Approximate values from a learned model (not calculations).

With ML-r2SCAN+rVV10, we obtain for amorphous Si56Al38Y6 oxynitride with 50% N (remark: a learned potential made the glass) an energy of formation ΔE_f of -2.11 eV/atom.

With ML-r2SCAN+rVV10, we obtain for glassy Ge6Si38Te56 (at.%) (remark: a learned potential made the glass) an energy of formation ΔE_f of 0.04 eV/atom.

Calculations on amorphous Ca29Ge22Sb7Se42 with ML-r2SCAN+rVV10 (remark: a learned potential made the glass) yield an energy of formation ΔE_f of -0.89 eV/atom.

Calculations on glassy (SiO2)0.81(La2O3)0.155(Al2O3)0.036 with ML-r2SCAN+rVV10 (remark: a learned potential made the glass) yield an energy of formation ΔE_f of -3.21 eV/atom.